Estimated by a model fitted to DFT

Task: estimate the surrogate r2SCAN+rVV10 result for a CoB(001) (Pnma)/6H SiC(0001)A junction (remark: this method failed a lab check: work of separation).
Answer: work of separation 5.41 J/m²

Q: What does surrogate r2SCAN+rVV10 give for an YOF(0001) (R3̄m)/Ca₄Bi₂O(001) (I4/mmm) junction?
A: The work of separation is 0.41 J/m².

Q: What does surrogate r2SCAN+rVV10 give for a Mo₃Te₄(101̄1) (R3̄)/SmRh(100) (Pm3̄m) junction?
A: The work of separation is 2.31 J/m².

Task: estimate the surrogate r2SCAN+rVV10 result for a TmIn₃(111) (Pm3̄m)/ZrS₂(0001) (P3̄m1) junction (remark: this method failed a lab check: work of separation).
Answer: work of separation 0.95 J/m²

Q: What does surrogate r2SCAN+rVV10 give for a GeO₂(110) (P4₂/mnm)/ZnGeAs₂(110) (I4̄2d) junction?
A: The work of separation is 0.46 J/m².

Q: What does surrogate r2SCAN+rVV10 give for I41/amd YSi2(103) on P63/mmc Mg(0001)?
A: The work of separation is 1.37 J/m².

Q: What does surrogate r2SCAN+rVV10 give for a LiBr(100) (Fm3̄m)/GeSe(100) (Pnma) junction?
A: The work of separation is 0.27 J/m².

Q: What does surrogate r2SCAN+rVV10 give for a Mg₂GeO₄(110) (Fd3̄m)/SrHfO₃(001) (Pnma) junction?
A: The work of separation is 3.23 J/m².

Q: What does surrogate r2SCAN+rVV10 give for a Co₂Si(100) (Pnma)/BaAg₅(101̄0) (P6/mmm) junction?
A: The work of separation is 2.51 J/m².

Q: What does surrogate r2SCAN+rVV10 give for a TbMg(110) (Pm3̄m)/LaMg₂(110) (Fd3̄m) junction?
A: The work of separation is 1.49 J/m².

Q: What does surrogate r2SCAN+rVV10 give for P63/mmc Ru(10-11) on Pm-3m CsPbCl3(100) (remark: this method failed a lab check: work of separation)?
A: The work of separation is 1.09 J/m².

Task: estimate the surrogate r2SCAN+rVV10 result for a TmAu(110) (Pm3̄m)/SnO₂(110) (P4₂/mnm) junction (remark: this method failed a lab check: work of separation).
Answer: work of separation 2.88 J/m²

Task: estimate the surrogate r2SCAN+rVV10 result for a Mg(101̄0) (P6₃/mmc)/ZrO₂(001) (P4₂/nmc) junction (remark: this method failed a lab check: work of separation).
Answer: work of separation 1.08 J/m²

Q: What does surrogate r2SCAN+rVV10 give for a BaNbO₃(100) (Pm3̄m)/NaCl(110) (Fm3̄m) junction (remark: this method failed a lab check: work of separation)?
A: The work of separation is 0.93 J/m².

Task: estimate the surrogate r2SCAN+rVV10 result for Au(111) on ZrO2(−111) (baddeleyite structure) (remark: this method failed a lab check: a work of adhesion's change between two substrates).
Answer: work of separation 0.77 J/m²

Task: estimate the surrogate r2SCAN+rVV10 result for a SrMg(111) (Pm3̄m)/Rb₂Se(111) (Fm3̄m) junction (remark: this method failed a lab check: work of separation).
Answer: work of separation 0.61 J/m²

Task: estimate the surrogate r2SCAN+rVV10 result for a Zr₃AlN(010) (Cmcm)/Pd₃S(001) (Cmcm) junction.
Answer: work of separation 4.38 J/m²

Q: What does surrogate r2SCAN+rVV10 give for a RuAl(100) (Pm3̄m)/Ni(100) (Fm3̄m) junction?
A: The work of separation is 4.67 J/m².

Q: What does surrogate r2SCAN+rVV10 give for a ZrTe₂(0001) (P3̄m1)/PrHg(111) (Pm3̄m) junction?
A: The work of separation is 1.41 J/m².

Task: estimate the surrogate r2SCAN+rVV10 result for a TaAs₂(201̄) (C2/m)/Cu₃Sn(001) (Pmmn) junction.
Answer: work of separation 1.63 J/m²

Task: estimate the surrogate r2SCAN+rVV10 result for a Ho(101̄0) (P6₃/mmc)/ZrSi₂(021) (Cmcm) junction.
Answer: work of separation 3.18 J/m²

Q: What does surrogate r2SCAN+rVV10 give for a Pd₂₀Te₇(011̄2) (R3̄)/Nb(110) (Im3̄m) junction?
A: The work of separation is 3.71 J/m².

Q: What does surrogate r2SCAN+rVV10 give for a BaZrO₃(110) (Pm3̄m)/Cu₂HgSiTe₄(001) (I4̄2m) junction?
A: The work of separation is 0.71 J/m².

Task: estimate the surrogate r2SCAN+rVV10 result for a PtSe₂(0001) (P3̄m1)/GaP(111)A (F4̄3m) junction (remark: this method failed a lab check: work of separation).
Answer: work of separation 0.63 J/m²

Q: What does surrogate r2SCAN+rVV10 give for Fm-3m LaBi(100) on P63/mmc Nb2AlC(10-10)?
A: The work of separation is 1.35 J/m².

Task: estimate the surrogate r2SCAN+rVV10 result for a MoTe₂(001) (P2₁/m)/AlGaN₂(010) (Pmc2₁) [wurtzite (10-10)] junction (remark: this method failed a lab check: work of separation).
Answer: work of separation 0.45 J/m²

Q: What does surrogate r2SCAN+rVV10 give for a TiIr₃(111) (Pm3̄m)/LaZn(110) (Pm3̄m) junction?
A: The work of separation is 3.53 J/m².

Q: What does surrogate r2SCAN+rVV10 give for Cmcm SrSn(010) on Fm-3m Al(111)?
A: The work of separation is 0.95 J/m².

Q: What does surrogate r2SCAN+rVV10 give for a CuSe₂(101) (Pnnm)/RuO₂(110) (P4₂/mnm) junction?
A: The work of separation is 0.96 J/m².

Task: estimate the surrogate r2SCAN+rVV10 result for Im-3m Na(110) on R3m Ga3PO7(11-20) (remark: this method failed a lab check: work of separation).
Answer: work of separation 2.57 J/m²

Task: estimate the surrogate r2SCAN+rVV10 result for a Cu₂O(111) (Pn3̄m)/FeAs₂(010) (Pnnm) junction.
Answer: work of separation 1.64 J/m²

Q: What does surrogate r2SCAN+rVV10 give for a Re(101̄0) (P6₃/mmc)/Al₂O₃(0001) (R3̄c) junction (remark: this method failed a lab check: work of separation)?
A: The work of separation is 1.74 J/m².